Learned estimates of DFT results for possibly hypothetical materials (not calculations)

compound, theory, interface dipole barrier [eV]
I4/mmm Sr4As2O(001) on Amm2 KNbO3(100), ML-r²SCAN+rVV10, 1.15
Fm-3m NaCl(100) on F-43m GaN(100), ML-r²SCAN+rVV10, -2.12
"LiF (100)/hexagonal MoTe2 (0001) interface, coincidence cell 2", ML-r²SCAN+rVV10, -0.23
"InGaSb2 (001) [zincblende (100)]/CaCN2 (11-20) interface, coincidence cell 2", ML-r²SCAN+rVV10, 1.48
"Mo (111)/AlP (111)B interface, coincidence cell 3", ML-r²SCAN+rVV10, -0.91
BaNb2O6 (021)/AlF3 (01-12) interface, ML-r²SCAN+rVV10, -2.89
Si3Ge (112) [diamond structure (110)]/YN (100) interface, ML-r²SCAN+rVV10, 2.14
hexagonal C (0001)/Cr2O3 (01-12) interface, ML-r²SCAN+rVV10, -0.41
Fm-3m Pt(100) on Pbam PbZrO3(001), ML-r²SCAN+rVV10, 1.87
"F-43m ZnTe(110) on Pnna GeAsSe(001), fit 2", ML-r²SCAN+rVV10, 0.05
Zr (10-11)/GaP (110) interface, ML-r²SCAN+rVV10, -0.84
Mo2C (010)/MoSe2 (0001) interface, ML-r²SCAN+rVV10, -0.16
"CsH (100)/trigonal SiO2 (10-11) interface, coincidence cell 2", ML-r²SCAN+rVV10, -2.84
"R-3c ZnCO3(10-14) on F-43m InP(100), fit 2", ML-r²SCAN+rVV10, -0.07
"Fm-3m LaP(100) on P63/mmc CuAlO2(10-10), fit 2", ML-r²SCAN+rVV10, -0.08
Fm-3m Li2S(110) on Pnma Sr2Ge(100), ML-r²SCAN+rVV10, 0.50